Calculated results with some random noise added

[approximate HSE06] monoclinic ZrO₂, complex of carbon on the oxygen site and niobium on the zirconium site (C_{O}–Nb_{Zr}): binding energy (positive if they attract) (between neutral defects) = 1.86 eV
[approximate HSE06] α-quartz SiO₂, complex of arsenic on the silicon site and phosphorus on the silicon site (As_{Si}–P_{Si}) (remark: the host may rearrange around As_Si–P_Si(0)): binding energy (positive if they attract) (As_Si(-1) + P_Si(+1) → As_Si–P_Si(0)) = 1.94 eV
[approximate r2SCAN] rhombohedral LiTaO₃ (R3c, #161), interstitial sulfur (Sᵢ) diffusion, q=-2 (remark: In r2SCAN a form with the displaced host atom further from the guest, or the host further rearranged, lies up to 0.3 eV below the lowest compact form; The lowest form's or the saddle's largest moves, in the smaller cell and then in HSE06, add up to over 0.8 Å, so HSE06's value is less sure): migration barrier (along [1 -1 -1]) = 0.62 eV
[approximate HSE06] α-Al₂O₃ (R3̄c, #167), complex of carbon on the aluminum site and germanium on the aluminum site (C_{Al}–Ge_{Al}) (remark: C_Al–Ge_Al(-2) has rearranged away from the named sites; the host may rearrange around C_Al–Ge_Al(-2)): transition level above valence band (0/-2) = 5.94 eV
[approximate HSE06] wurtzite GaN (P6₃mc, #186), complex of aluminum on the gallium site and phosphorus on the nitrogen site (Al_{Ga}–P_{N}): transition level above valence band (+1/0) = 0.26 eV
[approximate r2SCAN] β-Ga₂O₃ (C2/m, #12), V_{Ga}-mediated In_{Ga} diffusion, q=-3 (remark: The r2SCAN search in the smaller supercell gave a path whose top lies 0.4 eV above this path's highest saddle in that same cell): migration barrier (along [0 1 0]) = 1.73 eV
[approximate HSE06] HfSiO₄ (I4₁/amd, #141), complex of nitrogen on the oxygen site and yttrium on the hafnium site (N_{O}–Y_{Hf}) (remark: N_O–Y_Hf(+4) may not be converged; the host may rearrange around N_O–Y_Hf(+1); the host may rearrange around N_O–Y_Hf(+4)): transition level above valence band (+4/+1) = 1.05 eV
[approximate r2SCAN] ordered ferroelectric HfZrO₄ (Pc, #7), interstitial tantalum (Taᵢ) diffusion, q=+5 (remark: The r2SCAN search in the smaller supercell gave a path whose top lies 0.3 eV above this path's highest saddle in that same cell; r2SCAN's barrier changed by -0.65 eV from the smaller supercell to the larger, so it may not be converged in the cell's size): migration barrier (along [1 0 -1]) = 2.72 eV
[approximate HSE06] 2H-WSe2 (P63/mmc), O on Se's site next to O on Se's site: binding energy (positive if they attract) (between neutral defects) = -0.38 eV
[approximate r2SCAN] Y3Al5O12 (Ia-3d), Zr migration by the interstitial mechanism, garnet, charge +4 (remark: In r2SCAN a form with the displaced host atom further from the guest, or the host further rearranged, lies up to 0.2 eV below the lowest compact form): migration barrier (in all three dimensions) = 1.93 eV
[approximate HSE06] diamond-cubic Ge (Fd3̄m, #227), complex of gallium on a lattice site and lithium at an interstitial site (Ga_{Ge}–Liᵢ): binding energy (positive if they attract) (Fermi level at mid-gap) = 0.5 eV
[approximate HSE06] h-BN (P63/mmc), N on B's site next to N on B's site: transition level above valence band (+1/0) = 2.01 eV